According to ML-r2SCAN, trigonal SrTaVS₆ (P3) has an infrared intensity I_IR of the strongest IR-active phonon of 1745 km/mol.
According to ML-r²SCAN+rVV10 and HSE06, triclinic RbLiUCd₁₄GeSe₁₉ (P1) has an infrared intensity I_IR of the strongest IR-active phonon of 508 km/mol.
According to ML-r²SCAN+rVV10, tetragonal Ag₂CuBr₄ (I4̄2m) (300 K) has a phonon frequency at which cumulative κ_lat reaches 50% of the total of 21.4 cm⁻¹.
At the ML-r2SCAN level, orthorhombic Zr₂AuN (Cmcm) shows a SOC-corrected cohesive energy of 6.20 eV per atom.